Approximate values from a learned model for known or invented materials.

Calculations on Ti<sub>3</sub>KN<sub>4</sub> in Cmmm, no. 65 with ML-hybrid DFT (HSE06) yield an estimated band gap E<sub>g</sub> of 0.00 eV.
Calculations on AlCoO<sub>3</sub> in P6<sub>3</sub>22, no. 182 with ML-r2SCAN, quasi-harmonic to first order yield a direction-averaged linear expansion coefficient α<sub>L</sub>(300 K) computed with the r2SCAN functional of 5.3 ppm/K.
With ML-DFT (r2SCAN), we obtain for the GaZrCu<sub>2</sub>(10-13) surface in P6<sub>3</sub>/mmc, no. 194 a work function of 4.00 eV.
With ML-DFT (r2SCAN), we obtain for HfRb<sub>4</sub>Te<sub>4</sub> in I-42m, no. 121 an E<sub>f</sub> of -1.21 eV atom⁻¹.
With ML-DFT (r2SCAN), we obtain for crystalline Ti<sub>3</sub>V/a-ZrO<sub>2</sub> (remark: a learned potential made the glass; this method failed a lab check) a WF_eff of 3.59 eV.
With ML-hybrid DFT (HSE06), we obtain for ZnTi<sub>3</sub>Pr<sub>2</sub>CaO<sub>11</sub> in P3m1, no. 156 (remark: 4f levels left out) an estimated band gap E<sub>g</sub> of 4.33 eV.
Calculations on the Te impurity in Pt at T = 600 K with ML-DFT (r2SCAN) yield a ΔG<sub>seg</sub> at grain boundaries of -0.75 eV.
With ML-DFT-PBEsol, we obtain for TiTa7 in R-3m a bulk resistivity at room temperature of 30.0 μΩ cm.
With ML-DFT (r2SCAN), we obtain for Zn<sub>2</sub>SiSe<sub>4</sub> in I-4, no. 82 an optical dielectric constant of 6.49.
With ML-r2SCAN+rVV10 with HSE06 band edges, we obtain for orthorhombic GeS(100) covered by tetragonal WSi<sub>2</sub>(001) (remark: this method failed a lab check) a Schottky barrier height for electrons of 0.77 eV.
With ML-hybrid DFT (HSE06), we obtain for Mo<sub>3</sub>SrS<sub>4</sub> in P-1, no. 2 an optical dielectric constant of 9.7.
Calculations on Ca<sub>5</sub>IBr<sub>4</sub>F<sub>5</sub> in P4/n, no. 85 with ML-r2SCAN+rVV10 yield an E<sub>f</sub> of -3.30 eV atom⁻¹.
Calculations on Y vacancy (Va<sub>Y</sub>) diffusion in GaYO<sub>3</sub> in P6<sub>3</sub>/mmc, no. 194 (ion charge: 3, path: the easiest) with ML-HSE06 on a learned potential's paths yield a migration barrier E<sub>m</sub> of 2.95 eV.
Calculations on Au<sub>2</sub>Pt<sub>6</sub>Hg<sub>3</sub>Sc<sub>10</sub>Mg<sub>9</sub> in P4/mmm, no. 123 with ML-DFT (r2SCAN) yield a shear modulus of elasticity of 36.9 GPa.
With ML-r2SCAN+rVV10, quasi-harmonic to first order, we obtain for Y<sub>3</sub>Ge<sub>4</sub>Sc<sub>2</sub> in Cccm, no. 66 a direction-averaged linear expansion coefficient α<sub>L</sub>(300 K) computed with the r2SCAN functional of 11.6 ppm/K.
Calculations on Fe56SnPd7Rh8 in Immm with ML-DFT-PBEsol yield a bulk resistivity at room temperature of 13.5 μΩ cm.